Neural-network predictions for materials that may not exist (not calculations).

ZnGeSnO5 (space group P1) by ML-DFT (r2SCAN) -> estimated band gap 2.18 eV
P4/mbm Ta3B2(110) deposited on Fm-3m HfC(100), fit 2 by ML-r2SCAN+rVV10 (remark: this method failed a lab check) -> work of separation 3.72 J/m²